Estimates for ideal, clean interfaces

We ran ML-r2SCAN+rVV10 on P6/mmm YbSi2(10-11) on P21/c MoO2(10-1) and found that its ideal work of separation (W_sep) is 1.7 J/m^2. We ran ML-r2SCAN+rVV10 on fcc Al(111) deposited on pyrochlore Ca2Nb2O7(110) (remark: this method failed a lab check: work of separation) and found that its ideal work of separation (W_sep) is 0.7 J/m^2. We ran ML-r2SCAN+rVV10 on Fm-3m TaN(100) on Fm-3m YSe(100) and found that its ideal work of separation (W_sep) is 1.2 J/m^2. We ran ML-r2SCAN+rVV10 on tetragonal CuGaSe2(101) deposited on cubic GaAs(110) and found that its ideal work of separation (W_sep) is 0.6 J/m^2. We ran ML-r2SCAN+rVV10 on rutile RuO2(100) deposited on orthorhombic Cr3C2(001) and found that its ideal work of separation (W_sep) is 4.1 J/m^2. We ran ML-r2SCAN+rVV10 on Cmmm Nb5B6(010) on P63mc AlN(11-20) (remark: this method failed a lab check: work of separation) and found that its ideal work of separation (W_sep) is 2.6 J/m^2. When orthorhombic Ag2SO4(011) deposited on cubic BaSnO3(100) is calculated with ML-r2SCAN+rVV10, the ideal work of separation (W_sep) is 1.3 J/m^2. We ran ML-r2SCAN+rVV10 on Co(0001) on top of Li2SiO3(100) (remark: this method failed a lab check: a work of adhesion's change between two substrates) and found that its separation work is 0.6 J/m^2.